A machine-learned model estimated all of the following values to approximate the stated functional; they are not calculations or measurements. Some random noise has been added.

The binding energy for neutral defects (positive means attraction) obtained with estimated HSE06 for Mg on Ga's site next to interstitial Pd in zinc-blende GaAs (F-43m) is about 1.9 eV.
If you need the pairing energy (positive means attraction) for neutral pair from neutral constituents for a complex of the Al interstitial and the F interstitial in cubic BAs, estimated HSE06 gives 1.85 eV.
For the Al_Mo substitutional defect and an empty Se lattice site side by side in single-layer MoSe2, the pairing energy (isolated neutral defects minus neutral pair, positive if bound) expected from estimated HSE06 is 2.0 eV.
Entry for a pair made of a vanadium-for-Si substitution and a missing Si atom in β-Si3N4: estimated HSE06 binding energy of the complex (energy cost of separating the pair) for neutral defects = 4.9 eV.
Turning to the Ruᵢ-Taᵢ complex in A-La₂O₃, the estimated HSE06 binding energy for neutral pair from neutral constituents (positive if bound) amounts to 1.3 eV.
Evaluating the binding energy of the complex (neutral pair from neutral constituents, positive means attraction) for a complex of a Sr atom occupying an In lattice site and a Te atom occupying an O lattice site in bixbyite indium sesquioxide with estimated HSE06 gives 1.31 eV.
The entry for single-layer WS2 containing tin at a site normally held by W and a single lithium adatom as nearest neighbours records the estimated HSE06 association energy (energy released on pairing, with all species neutral) as 1.9 eV.
The short answer is that the estimated HSE06 binding energy (positive if they attract) (between neutral defects) for sulfur in an interstitial position next to hafnium in an interstitial position in tetragonal SnO is 0.5 eV.
Our estimated HSE06 estimate of the Eb (positive if bound) for neutral pair from neutral constituents for a Nb_i-Bi_N pair in AlN is 1.6 eV.
Estimated HSE06 | the (C_{P}–Na_{Ga}) defect complex in gallium monophosphide (GaP) | binding energy (positive if they attract) (between neutral defects) | about 0.14 eV
Turning to the Sb_Si–Oᵢ center in alpha-quartz silica, the estimated HSE06 binding energy (positive if they attract) (between neutral defects) amounts to 4.7 eV.
For Se on O's site next to interstitial Mo in rhombohedral LaAlO3 (R-3c), we find the estimated HSE06 Eb for neutral pair from neutral constituents (energy released on pairing) to be 0.46 eV.
The estimated HSE06 number for the pairing energy (neutral pair from neutral constituents, positive if bound) of a complex of a manganese interstitial defect and a lithium interstitial defect in IGZO (InGaZnO4) (P2/m, monoclinic, ordered alloy structure) is 0.43 eV.
Based on estimated HSE06, the complex binding energy for neutral pair from neutral constituents (positive if bound) for Cl on O's site next to Ge on Sn's site in rutile SnO2 (P42/mnm) is estimated at 1.2 eV.
If you need the pairing energy (neutral defects, isolated defects minus complex) for a vacancy of O next to Cd on Hf's site in monoclinic HfO2 (P21/c), estimated HSE06 gives 6.1 eV.
Q: What is the estimated HSE06 association energy (neutral pair from neutral constituents, energy released on pairing) for an O monovacancy complexed with an interstitial W atom in tetragonal strontium titanium trioxide? A: 1.14 eV.
